# Properties predicted by machine learning for materials that may not exist (not first-principles results)

[ML-HSE06 + spin-orbit coupling] In0.25Ga0.75As/Hg0.25Cd0.75S interface (substrate: GaSb(001)) (remark: this method failed a lab check): electron barrier from the first layer into the second = 0.03 eV
[ML-HSE06 + spin-orbit coupling] In0.4375Al0.25Ga0.3125As0.375P0.625/CdS interface (substrate: Ge(110)) (remark: this method failed a lab check): electron barrier from the first layer into the second = -0.76 eV
[ML-HSE06 + spin-orbit coupling] MgS0.375Se0.625/In0.625Al0.375As on InP(001) (remark: this method failed a lab check): electron barrier from the first layer into the second = -0.67 eV
[ML-HSE06 + spin-orbit coupling] GaSb/In0.0625Ga0.9375P0.0625Sb0.9375 interface (substrate: InP(001)) (remark: this method failed a lab check): electron barrier from the first layer into the second = -0.08 eV
[ML-HSE06 + spin-orbit coupling] Al0.75Ga0.25As0.6875Sb0.3125/GaAs0.375P0.625 interface (substrate: GaAs(001)) (remark: this method failed a lab check): electron barrier from the first layer into the second = 0.07 eV
[ML-HSE06 + spin-orbit coupling] In0.4375Ga0.5625As/In0.75Ga0.25P interface (substrate: GaSb(001)) (remark: this method failed a lab check): electron barrier from the first layer into the second = 0.39 eV
[ML-HSE06 + spin-orbit coupling] Al0.1875Ga0.8125As0.25P0.75/GaAs0.3125P0.6875 interface (substrate: InP(001)) (remark: this method failed a lab check): electron barrier from the first layer into the second = -0.01 eV
[ML-HSE06 + spin-orbit coupling] Al0.0625Ga0.9375As0.625P0.375/Al0.4375Ga0.5625As0.0625Sb0.9375 interface (substrate: GaAs(110)) (remark: this method failed a lab check): electron barrier from the first layer into the second = -0.22 eV